compound	symmetry	case	method	result
Br6CaSnTl2	#146	-	ML-r2SCAN+rVV10	hole effective mass 1.96 m_0
Ba2HfS5	P-1	Ba and Hf on each other's sites, charge: 0	ML-DFT (r2SCAN)	formation energy of a close antisite pair 2.82 eV